Approximate values from a learned model for possibly hypothetical materials (not calculations)

Calculations on B/Y site exchange in Y3BC3 (Cmcm) (charge: 0) with ML-r²SCAN yield an energy to exchange two nearby atoms of 7.2 eV.
With ML-r²SCAN, we obtain for MgZnSe2 (Pna2_1) a static dielectric constant of 8.
Calculations on V_Fe^{0} in FeLiSr2O3S (P4/nmm) (Fe-rich) with ML-r²SCAN yield a formation energy of 5.1 eV.
Calculations on Hf4Cd2N (Fd-3m) with ML-r2SCAN+rVV10 yield a formation energy of -0.6 eV per atom.
With ML-r2SCAN+rVV10, we obtain for a (13-3) slab of Cd2HgTe3 (Cc) a surface energy of 0.3 J/m².
Calculations on ZrO2/Bi2O3-doped HfO2 glass (14.7 mol% ZrO2 and 5.3 mol% Bi2O3) with ML-r2SCAN+rVV10 (remark: a learned potential made the glass) yield a formation energy of -3.5 eV/atom.
With ML-r2SCAN+rVV10 with HSE06 band edges, we obtain for a SrTiO3(100)/RbLaSe2(10-14) heterostructure a valence offset (film less substrate) of -2.0 eV.
With ML-r²SCAN, we obtain for SmScTaIrPd2 (P-4m2) a bulk modulus of 140 GPa.
Calculations on the (01-1) surface of Mg4CuAs2O10 (P1) (from the bulk band edges) with ML-r²SCAN yield an ionization energy of 6.3 eV.
With ML-r2SCAN+rVV10, we obtain for GaFr3P2 (P2/c) a predicted band gap of 1.0 eV.
Calculations on ZnGdPrB5O11 (P2_1/c) with ML-HSE (remark: 4f levels left out) yield a predicted band gap of 2.3 eV.
Calculations on SiGe(100) contacted by Zr with ML-r²SCAN yield an interface energy of -1.9 J/m².